Machine-learning estimates, not calculations

Crystal & Symmetry & System & Theory & Remark & Result \\
\hline
alpha-quartz SiO2 & P3221 & Ge on Si's site next to Y on Si's site & ML-predicted DFT-HSE06 & shallow levels aren't counted & (1+/0) charge transition level below the CBM 6.81 eV \\
4H-SiC & P63mc & Pd on C's site next to interstitial H & ML-predicted DFT-HSE06 & shallow levels aren't counted & (2+/1+) charge transition level below the CBM 2.77 eV \\
AlN & - & $\mathrm{Ge_{Al}}$-$\mathrm{W_{Al}}$ & ML-estimated DFT-HSE06 & shallow levels aren't counted & (1-/2-) charge transition level below the CBM 0.35 eV \\
zinc-blende ZnS & F-43m & Sn on Zn's site next to Sn on Zn's site & surrogate DFT-HSE06 & shallow levels aren't counted & (4+/2+) charge transition level below the CBM 2.4 eV \\
baddeleyite-type HfO$_{2}$ & - & $\mathrm{Mo_{Hf}}$-$\mathrm{Nb_{Hf}}$ & surrogate DFT-HSE06 & shallow levels aren't counted & (1+/0) charge transition level below the CBM 1.96 eV \\
diamond (C) & - & $\mathrm{O_{C}}$-$\mathrm{C_{i}}$ & ML-estimated DFT-HSE06 & shallow levels aren't counted & (0/1-) charge transition level below the CBM 1.58 eV \\
rutile GeO$_{2}$ & - & $\mathrm{Mo_{Ge}}$-$\mathrm{C_{i}}$ & ML-predicted DFT-HSE06 & shallow levels aren't counted & (2+/1+) charge transition level below the CBM 1.36 eV \\
monoclinic ZrO2 & P21/c & La on Zr's site next to W on Zr's site & surrogate DFT-HSE06 & shallow levels aren't counted & (2+/1+) charge transition level below the CBM 4.77 eV \\